Rh5Pt4Zr [Cmm2]
functional: ML-DFT (r2SCAN)
T_lum (film thickness 10 nm): 15.4 %